bcc W (110)/SrWO4 (001) by ML-r2SCAN+rVV10 with HSE06 band edges (remark: this method failed a lab check) → n-type Schottky barrier height 1.38 eV